ML estimates

[ML-HSE06 hybrid DFT] orthorhombic CuNbMo2S6 (#62): estimated energy gap = 1.03 eV
[ML-r2SCAN meta-GGA] orthorhombic Mn2Ru3Mo7 (#38): B0 = 238 GPa
[ML-HSE06 hybrid DFT] monoclinic PuH2CAs2O6 (#12): estimated energy gap = 2.89 eV
[ML-r2SCAN+rVV10 with HSE06 band edges] InGaN2(110) [Pmc21] [wurtzite (10-10)] deposited on AlSb(110) [F-43m]: valence band lineup (InGaN2 measured from AlSb) = -1.30 eV
[ML-r2SCAN+rVV10] monolayer MoSSe (S side down) on Al(111): Wad (unrelaxed) = 0.47 J m-2
[ML-r2SCAN with HSE06 band edges] tetragonal Be4Te3Se (#115), substitutional In on the Be site (In_Be), in the growth that favours it most (remark: further charges may be stable): formation energy ΔEf with the Fermi level at the center of the bandgap = 0.96 eV
[ML-r2SCAN meta-GGA] amorphous SiO2/HfO2 with a mixed-oxide dipole layer (75% Ta, 25% W) (remark: a learned potential made the glass; this method failed a lab check; the HfO2 is largely crystalline): threshold voltage shift = -0.226 V
[ML-r2SCAN meta-GGA] tetragonal aluminum oxyfluoride (AlOF) (#92): ε_inf = 2.35
[ML-r2SCAN+rVV10] orthorhombic Al2Zn5CdTe3S6 (#26): electron band mass = 0.225 mₑ
[ML-r2SCAN meta-GGA] Ti3Co on amorphous ZrO2 (remark: a learned potential made the glass; this method failed a lab check): effective metal work function = 3.74 eV
[ML-r2SCAN meta-GGA] Sc4O3P2 (Cmcm), (001) surface: VBM depth below vacuum = 4.70 eV
[ML-r2SCAN+rVV10] Rb2WO4 (C2/m), (20-1) surface: VBM depth below vacuum = 5.40 eV
[ML-r2SCAN meta-GGA] PdIn/Ge(001) Schottky junction: specific interfacial energy = 0.75 J m-2
[ML-r2SCAN meta-GGA] V3Pt/Si(001) Schottky junction: specific interfacial energy = 0.73 J m-2
[ML-r2SCAN meta-GGA] Mn2Al2B (Cmcm), Al and Mn on each other's sites, charge: 0: energy required to interchange two atoms on nearby lattice sites = 1.08 eV
[ML-r2SCAN+rVV10] a-BSiNbOx (B:Si:Nb = 61:29:10) (remark: a learned potential made the glass): elastic modulus = 36.5 GPa